CdLiPS4(210) surface [No. 82], from the bulk band edges
functional: ML-r2SCAN+rVV10
valence band maximum below the vacuum level: 6.65 eV

NiGeF6 [No. 163]
functional: ML-r2SCAN+U
formation enthalpy: -2.54 eV per atom

Ta2TiCO2(001) surface [No. 6]
functional: ML-r2SCAN
surface energy σ: 1.32 J m-2

Ba3AlP3 (barium aluminum phosphide) [No. 176], (0001) surface
functional: ML-r2SCAN
surface energy σ: 0.40 J m-2

BeZnPN3(010) surface [No. 9]
functional: ML-r2SCAN
valence band maximum below the vacuum level: 5.91 eV

LaScSe3 (lanthanum scandium selenide) [No. 6]
functional: ML-HSE06, on the structure from r2SCAN
ion-clamped dielectric constant from the HSE06 hybrid functional: 7.97

Ga4Se3S [P63mc], (21-30) surface
functional: ML-RPBE
E_ads(H) from RPBE: 0.35 eV

melt-quenched amorphous SnO2–La2O3–In2O3 (62.1 mol% SnO2, 26.2 mol% La2O3, 11.7 mol% In2O3)
functional: ML-r2SCAN+rVV10
remark: a learned potential made the glass
density: 6.45 g/cm³